Formula & Symmetry & Case & Theory & Result \\
\hline
CeAgSeO & R-3m & - & ML-r2SCAN+rVV10 & hole effective mass in the ab plane 12.3 m_0 \\
Al2(SeO4)3 & R-3 & at 300 kelvin & ML-r2SCAN & median phonon group velocity (heat-carrying modes) 2.82 km s⁻¹ \\
V2Mo2O11 & R-3m & - & ML-r2SCAN+rVV10 & predicted volume deformation potential of the band gap a_V -0.33 eV \\
Nb4N3 & I4/mmm & - & ML-r2SCAN & ε_1 at 633 nm -6.1 \\